Within ML-r2SCAN, cubic Al1 Se4 Tc4 Te4 (F-43m) is found to have a predicted direct-gap volume deformation potential a<sub>V</sub> of 0.7 eV. monoclinic Al1 Ca2 O6 Sb1 (P2<sub>1</sub>/c) was studied in ML-r2SCAN, where its C12 equals 120 GPa. trigonal As2 Cd1 S2 (P-3m1) was studied in ML-r2SCAN+rVV10, where its atomization energy per atom equals 3.0 eV/atom. Within ML-r2SCAN, monoclinic Ga1 Hf2 Zn2 (C2/m) is found to have a C33 of 208 GPa. Within ML-r2SCAN+U, KFeAsO4 (Pnma) (at 300 K) is found to have a median phonon group velocity (heat-carrying modes) of 2.4 km/s. Zn0.0625Cd0.0625Mg0.875S/Si0.78125Ge0.21875 on GaAs(110) was studied in ML-HSE06 + SOC, where its predicted E<sub>g</sub>(first layer) equals 4.2 eV. The (101) surface plane of tetragonal F1 Mn1 Sr1 Tl1 (P4/nmm) was studied in ML-r2SCAN+rVV10, where its predicted E<sub>g</sub>(surface) equals 0.6 eV. Within ML-r2SCAN, orthorhombic Al1 Lu10 Mg1 (Pmmm) is found to have an absorption cross section per unit volume of a small sphere in water from 700 to 1350 nm of 5.2 μm²/μm³.